Estimates for ideal, clean interfaces

crystal	functional	remark	work of separation [J/m²]
fcc Cu (110) on top of fcc Ag (100)	ML-predicted r²SCAN+rVV10	-	2.6
Fm-3m TiN(100) on Pm-3m TbMg(110)	ML-predicted r²SCAN+rVV10	-	1.9
rhombohedral Bi (011̄2) on top of trirutile MgSb₂O₆ (001)	ML-predicted r²SCAN+rVV10	this method failed a lab check: work of separation	1.7
Fm-3m YSe(100) on R-3m B13C2(0001)	ML-predicted r²SCAN+rVV10	-	2.2
LaPO₄ (001)/Re (0001) interface	ML-predicted r²SCAN+rVV10	this method failed a lab check: a work of adhesion's change between two substrates	1
hexagonal LaCu₂ (101̄1) on top of TiSi₂ (001) [Cmcm]	ML-predicted r²SCAN+rVV10	-	2.5
P63mc AlN(10-10) on P4/nmm TmOI(001)	ML-predicted r²SCAN+rVV10	-	0.3
cubic PrB₆ (111) on top of β-Mo₂N (001)	ML-predicted r²SCAN+rVV10	-	2.4
B-terminated W₂B (001)/Pt (111) interface	ML-predicted r²SCAN+rVV10	this method has passed no lab check, and failed one on pairs that react	4.5
Ccce AuSn4(010) on Pm-3m NbO(100)	ML-predicted r²SCAN+rVV10	-	2.3
cubic FeNi₃ (110) on top of tetragonal CuGaSe₂ (101)	ML-predicted r²SCAN+rVV10	this method failed a lab check: work of separation	2.1
L12 NbRh₃ (100) on top of fluorite CaF₂ (111)	ML-predicted r²SCAN+rVV10	this method failed a lab check: work of separation	0.7
cubic ZrIr₃ (100) on top of C15 YNi₂ (100)	ML-predicted r²SCAN+rVV10	-	4.4
hexagonal BaAg₅ (0001) on top of bcc V (100)	ML-predicted r²SCAN+rVV10	-	2.8
hexagonal Sr (101̄0) on top of orthorhombic Cs₂P₃ (111)	ML-predicted r²SCAN+rVV10	this method failed a lab check: work of separation	0.5
CaCu5-type ThIr₅ (0001) on top of hexagonal NbSi₂ (101̄0)	ML-predicted r²SCAN+rVV10	-	5.5
R-3m Bi(0001) on R-3m NaHoS2(0001)	ML-predicted r²SCAN+rVV10	this method failed a lab check: work of separation	0.3
Pm-3m ScAl3(110) on R-3m Sb2Te3(0001)	ML-predicted r²SCAN+rVV10	this method failed a lab check: work of separation	1.1
orthorhombic GeSe (001) on top of rhombohedral NaTmS₂ (101̄4)	ML-predicted r²SCAN+rVV10	-	0.3
GaN (112̄0)/Sn (100) interface	ML-predicted r²SCAN+rVV10	this method failed its lab check	1.1
A15 Nb₃Te (111) on top of cubic GaP (111)B	ML-predicted r²SCAN+rVV10	this method failed a lab check: work of separation	3.2
Cmcm LaRh(010) on I4/mmm TiGa3(112)	ML-predicted r²SCAN+rVV10	-	2
β′-TaRu (110) on top of monoclinic ZnWO₄ (111)	ML-predicted r²SCAN+rVV10	this method failed a lab check: work of separation	2.4
Pm-3m CoAl(110) on Pm-3m ScAl3(111)	ML-predicted r²SCAN+rVV10	-	3.3